Y₅Nb₂O₁₂ (C2) was studied in ML-r2SCAN+U, where its effective mass (holes) equals 10.1 m0.
C2H10Cl2As2Pt (P4/mnc) was studied in ML-r2SCAN+rVV10, where its effective mass (holes) equals 1.26 m0.
CoCu₇Pt₂O₁₀ (Cccm) was studied in ML-r2SCAN+U, where its effective mass (holes) equals 2.46 m0.
Within ML-r2SCAN meta-GGA, Ca₅P₃H (P6₃/mcm) is found to have an effective mass (holes) of 0.282 m0.
Y₃GaN₄ (Cmce) was studied in ML-r2SCAN meta-GGA, where its effective mass (holes) equals 0.84 m0.
Within ML-r2SCAN+U+rVV10, Li6CoBr8 (Fm-3m) is found to have an effective mass (holes) of 1.81 m0.
Within ML-r2SCAN+rVV10, CsKCa₆Si₂As₂ (R3m) is found to have an effective mass (holes) of 2.65 m0.
Within ML-r2SCAN+rVV10, GaGeS₃ (C2/m) is found to have an effective mass (holes) of 1.03 m0.